formula  symmetry  system  theory  remark  result
monolayer BiOI/VN(100) interface  -  -  ML-r²SCAN+rVV10  -  energy per unit area to separate the interface into unrelaxed slabs 0.39 J/m²
Li18ScAl2Mo6  Pnma  -  ML-r²SCAN+rVV10  -  predicted energy band gap 0.00 eV
Al0.375Ga0.625As/Hg0.5Zn0.4375Cd0.0625S on GaP(001)  -  -  ML-HSE06+SOC  this method failed a lab check  valence band discontinuity ΔE$_v$ (positive if higher in Al$_{0.375}$Ga$_{0.625}$As) 0.90 eV
(210) orthorhombic Mn(LuF$_4$)$_2$ surface  Pna2$_1$  -  ML-r²SCAN+U  -  IP 6.78 eV
rhombohedral LaRhCuBa  R3m  -  ML-r²SCAN  -  plasma frequency 3.12 eV
amorphous Sb24Ge17Te52Se7  -  -  ML-r²SCAN  a learned potential made the glass  ε(0) 38.6
Pd2ZnAl4  I4/mmm  (110) surface  ML-r²SCAN  -  E$_{surf}$ 1.16 J/m²
MoSi$_2$ contact to Cd$_2$SeTe(110)  -  -  ML-r²SCAN  -  interfacial energy σ 1.91 J/m²